Surrogate-model predictions for real and hypothetical materials

When N migration by the vacancy mechanism in ZrTiRe3BN2 (space group Pmmm) (path: the easiest) is calculated with ML-r²SCAN on a learned potential's paths, the migration energy ΔE_m is 2.9 eV.
When the monoclinic Li4MgGe2Se7 (010) surface (space group Cc) is calculated with ML-r²SCAN+rVV10, the specific surface energy is 0.5 J/m².
When Hf0.7W0.3O2.3 glass is calculated with ML-r²SCAN+rVV10 (remark: a learned potential made the glass), the density is 7.9 g/cm^3.
When a W(110) contact to monolayer SnSe2 is calculated with ML-r²SCAN+rVV10 with HSE06 band edges (remark: this method failed a lab check), the φ_Bn is 0.5 eV.
When triclinic ZnFeV2O7 (space group P-1) is calculated with ML-r²SCAN+U and HSE06, the ε_s is 13.
We ran ML-r²SCAN+rVV10 on monoclinic K2BiNpS4 (space group P2/m) and found that its shear elastic modulus is 26 GPa.
When the hydrogen self-interstitial in rhombohedral C12H36I4O6S6Zn (space group R-3) is calculated with ML-DFT-HSE06 (remark: further charges may be stable), the transition level ε(0/1-) measured from the VBM is 2.1 eV.
We ran ML-DFT-r2SCAN on the ZrSi2-type TiGe2 (021) surface and found that its energy of hydrogen adsorption with the regularized-restored SCAN (r²SCAN) functional is -0.1 eV.
We ran ML-DFT-r2SCAN on the monoclinic Rb2CaZn2O4 (10-1) surface (space group C2/m) and found that its IP is 3.4 eV.
When tetragonal Ti4Pd4Zn (space group I4/mmm) is calculated with ML-DFT-PBEsol, the predicted E_gap is 0.0 eV.
When amorphous Zn76Lu24 oxide is calculated with ML-r²SCAN+rVV10 (remark: a learned potential made the glass), the formation energy per atom (E_form) is -2.1 eV atom⁻¹.
We ran ML-r²SCAN+rVV10 on a neutral Se vacancy in Mo2Se3O (space group P-6m2) (Se-rich) and found that its energy of formation is 2.7 eV.
When HgSnSe (space group Cmme) is calculated with ML-r²SCAN+rVV10, the bulk modulus is 33 GPa.
We ran ML-DFT-r2SCAN on the rhombohedral InW(VO4)3 (0001) surface (space group R-3) and found that its IP is 8.7 eV.
When a fluorine atom occupying a sulfur lattice site in rhombohedral MgS (space group R3m) is calculated with ML-DD-RSH-CAM (remark: further charges may be stable), the transition level ε(0/1-) measured from the VBM is 4.7 eV.
When the (0001) surface of Ni2Pt (space group P-3m1) is calculated with an ML model of the study of adsorption in HSE06+D4 (starting from r²SCAN+rVV10's structures), the hydrogen adsorption energy E_ads at the HSE06-D4 level is -0.3 eV.
We ran ML-r²SCAN+rVV10, quasi-harmonic to first order on monoclinic SnCGaF (space group C2/m) and found that its average linear CTE at 300 K (r2SCAN) is 11 10⁻⁶/K.
When the cubic HfTeS (110) surface (space group P213) (from the bulk band edges) is calculated with ML-DFT-HSE06, the IP is 5.9 eV.
When Si0.53Ta0.28Mg0.19O1.95 glass is calculated with an ML model of a learned potential, the density is 3.9 g/cm^3.
We ran ML-DFT-HSE06 on orthorhombic Ce2S3F (space group Ibam) and found that its predicted E_gap is 0.0 eV.
We ran ML-DFT-r2SCAN on LiTi2(PO4)3 (space group R-3) and found that its conduction-band effective mass is 18 m0.
We ran ML-r²SCAN+rVV10 with HSE06 band edges on Pm-3m LaB6(111) on Pnma Ba3GeO(010) (remark: this method failed a lab check) and found that its φ_Bn is 0.6 eV.
We ran ML-DFT-r2SCAN on the monoclinic V3PtFe2 (31-1) surface (space group C2/m) and found that its workfunction is 4.4 eV.
We ran ML-DFT-r2SCAN on hexagonal TiRhAl (space group P63/mmc) and found that its predicted E_gap is 0.0 eV.